Surrogate-model predictions

1. R-3m Bi2Te3(0001) on P-3m1 Nd2O2Se(0001): ML-predicted r2SCAN+rVV10 work of separation (WoS) 0.42 J m-2
2. CoSn2(101) covered by FeNi(100): ML-predicted r2SCAN+rVV10 work of separation (WoS) 2.92 J m-2
3. PbTe(110) covered by Co2FeAl(110): ML-predicted r2SCAN+rVV10 (remark: this method failed a lab check: work of separation) work of separation (WoS) 1.45 J m-2
4. ScB12(111) covered by BaAg5(0001): ML-predicted r2SCAN+rVV10 work of separation (WoS) 2.61 J m-2
5. Hf3Si2(100) covered by ZrTe(10-11): ML-predicted r2SCAN+rVV10 work of separation (WoS) 2.75 J m-2
6. Rh2P(111) covered by Zr3O(0001): ML-predicted r2SCAN+rVV10 work of separation (WoS) 4.12 J m-2
7. PtO2(100) covered by SrRuO3(100): ML-predicted r2SCAN+rVV10 (remark: this method failed a lab check: work of separation) work of separation (WoS) 2.52 J m-2
8. I41md NbAs(001) on Fm-3m AgCl(100): ML-predicted r2SCAN+rVV10 (remark: this method failed a lab check: work of separation) work of separation (WoS) 1.96 J m-2
9. Si(110) covered by CaCN2(01-12): ML-predicted r2SCAN+rVV10 work of separation (WoS) 1.19 J m-2
10. hexagonal Co(10-10) covered by HfTe3(001): ML-predicted r2SCAN+rVV10 work of separation (WoS) 1.62 J m-2
11. ThS2(100) covered by cubic CdS(110): ML-predicted r2SCAN+rVV10 work of separation (WoS) 0.36 J m-2
12. GaSb(110) covered by Cu2ZnGeSe4(101): ML-predicted r2SCAN+rVV10 work of separation (WoS) 0.79 J m-2